Machine-learning estimates, not calculations

crystal  functional  remark  work of separation [J m⁻²]
IrO2(101) [P42/mnm] on a CaMg2Sb2(0001) [P-3m1] substrate  ML-r2SCAN+rVV10  this method failed a lab check: work of separation  2
Mo5Ge3(110) [I4/mcm] on a BiTi8O7(010) [Cmmm] substrate  ML-r2SCAN+rVV10  -  2.3
ThNi2(0001) [P6/mmm] on a ZnSe(111)A [F-43m] substrate  ML-r2SCAN+rVV10  this method failed a lab check: work of separation  1.7
CuS(0001) [P63/mmc] on a PbTiO3(100) [P4mm] substrate  ML-r2SCAN+rVV10  this method failed a lab check: work of separation  0.9
Ru4Si3(001) [Pnma] on a Ti6Ge5(010) [Ibam] substrate  ML-r2SCAN+rVV10  -  4.2
ZrRh3(100) [Pm-3m] on an AlAs(100) [F-43m] substrate  ML-r2SCAN+rVV10  this method failed a lab check: work of separation  3.8
Ba2Nb5O9(001) [P4/mmm] on a LuMg(100) [Pm-3m] substrate  ML-r2SCAN+rVV10  -  2.4
ZrSiO4(100) with a Ce(111) overlayer  ML-r2SCAN+rVV10  this method failed a lab check: a work of adhesion's change between two substrates  1.6
Ir2Si(001) [Pnma] on a Ca2SnO4(101) [Pbam] substrate  ML-r2SCAN+rVV10  this method failed a lab check: work of separation  1.8
FeAl6(111) [Cmcm] on a Si2CN4(100) [Aea2] substrate  ML-r2SCAN+rVV10  this method failed a lab check: work of separation  1.5
MoSi2(001) [I4/mmm] on a Na3OCl(100) [Pm-3m] substrate  ML-r2SCAN+rVV10  this method failed a lab check: work of separation  2.6